Compound & Space group & Theory & Result \\
\hline
Cs3AsTe3 & R3m & ML-r2SCAN meta-GGA & mean linear thermal expansion at 300 K 29 ppm/K \\
RuAlS2 & P-6m2, No. 187 & ML-r2SCAN, quasi-harmonic to first order & mean linear thermal expansion at 300 K by r2SCAN 9 10⁻⁶/K \\
NaInP2S6 & P-31c & ML-r2SCAN+rVV10, quasi-harmonic to first order & mean linear thermal expansion at 300 K by r2SCAN 16 10⁻⁶/K \\
C29H29NO8S2 & P1, No. 1 & ML-r2SCAN meta-GGA & mean linear thermal expansion at 300 K 22 ppm/K \\
NiCd9Be6Te8Se8 & Pm, No. 6 & ML-r2SCAN+rVV10 & mean linear thermal expansion at 300 K 7 ppm/K \\
Sn4PtRh & P4/mmm, No. 123 & ML-r2SCAN meta-GGA & mean linear thermal expansion at 300 K 12 ppm/K \\
RuS2 & P42/mnm, No. 136 & ML-r2SCAN meta-GGA & mean linear thermal expansion at 300 K 6 ppm/K \\
RhMnB2 & Pmn21, No. 31 & ML-r2SCAN, quasi-harmonic to first order & mean linear thermal expansion at 300 K by r2SCAN 9 10⁻⁶/K \\
Hf2LiN3 & Cmcm, No. 63 & ML-r2SCAN, quasi-harmonic to first order & mean linear thermal expansion at 300 K by r2SCAN 7 10⁻⁶/K \\
SnZnC & P3m1, No. 156 & ML-r2SCAN meta-GGA & mean linear thermal expansion at 300 K 13 ppm/K \\
ZnBaSi & P213, No. 198 & ML-r2SCAN meta-GGA & mean linear thermal expansion at 300 K 13 ppm/K \\
V3TeS3 & P63/m, No. 176 & ML-r2SCAN+rVV10, quasi-harmonic to first order & mean linear thermal expansion at 300 K by r2SCAN 12 10⁻⁶/K \\
Sn2HfO6 & Pbcn, No. 60 & ML-r2SCAN, quasi-harmonic to first order & mean linear thermal expansion at 300 K by r2SCAN 3 10⁻⁶/K \\
BaY2O2F4 & I4/mmm & ML-r2SCAN, quasi-harmonic to first order & mean linear thermal expansion at 300 K by r2SCAN 15 10⁻⁶/K \\
Sc2MgO4 & Fd-3m, No. 227 & ML-r2SCAN, quasi-harmonic to first order & mean linear thermal expansion at 300 K by r2SCAN 7 10⁻⁶/K \\
Ga4Fe3Ti2 & I4/mmm, No. 139 & ML-r2SCAN, quasi-harmonic to first order & mean linear thermal expansion at 300 K by r2SCAN 13 10⁻⁶/K \\